1. trigonal SiO2(10-10)/tetragonal Pb2ZrTiO6(100) [perovskite (110)]: ML-r2SCAN+rVV10 with HSE06 band edges valence band offset ΔEv (positive if lower in Pb2ZrTiO6) -2.20 eV
2. CaGaIO6 [#87]: ML-HSE estimated electronic band gap 4.34 eV
3. Ca2SnS4 (130) surface [#65]: ML-r2SCAN+rVV10 surface formation energy 0.52 J/m²
4. Ti2NiCu [#123], Ni_Cu–Cu_Ni double antisite, charge: 0: ML-r²SCAN ΔE for site exchange of a nearby atom pair -0.06 eV
5. C22H28Ag2N4O10Se2 [#5]: ML-r2SCAN+rVV10 electron effective mass m* 6.3 m_0
6. CoSi2(111) contact to 1L Bi2Te3: ML-r2SCAN+rVV10 unrelaxed work of adhesion 0.63 J/m²
7. triclinic Mg2V2O7, H interstitial, defect formation energy minimized over growth conditions: ML-r2SCAN with HSE06 band edges (remark: further charges may be stable) energy of defect formation with the Fermi level at the gap centre -0.21 eV
8. amorphous Mg44Sc34Si22 oxide: ML-r²SCAN (remark: a learned potential made the glass) energy of formation (E_form) -3.18 eV atom⁻¹
9. La3AgIn12 [P4/mmm]: ML-r²SCAN rigidity modulus 25.8 GPa
10. MgRh2Ir2CuAl2 [#143]: ML-r²SCAN ωp 5.01 eV
11. Li2ZrCdGePbO7 [#7]: ML-r²SCAN rigidity modulus 46.3 GPa
12. BiInS3 [Pnma], N on Bi's site, in the growth that favours it most: ML-r2SCAN+rVV10 with HSE06 band edges (remark: further charges may be stable) energy of defect formation with the Fermi level at the gap centre 2.97 eV
13. Mg3Te2S [#9]: ML-HSE estimated electronic band gap 3.29 eV
14. CrVO4-type InVO4(010) on cubic Co3O4(110): ML-r2SCAN+rVV10 (remark: this method failed a lab check) ideal work of separation (W_sep) 1.87 J/m²
15. Ti(10-11) contact to 1L GaS: ML-r2SCAN+rVV10 unrelaxed work of adhesion 6.29 J/m²
16. Fm-3m KCl(100) on P42/mnm SnO2(110), fit 2: ML-r2SCAN+rVV10 with HSE06 band edges valence band offset ΔEv (positive if lower in SnO2) -0.01 eV